Machine-learning estimates, not calculations

monoclinic HfO2, Vac_O-Ni_i pair by ML-hybrid DFT (HSE06) → binding energy of the complex (Vac_O^-1 + Ni_i^0 → (Vac_O-Ni_i)^-1, positive means attraction) 1.43 eV
GaN, Mn_Ga-Na_Ga pair by surrogate hybrid DFT (HSE06) → binding energy of the complex (E_F at the VBM, positive means attraction) 0.79 eV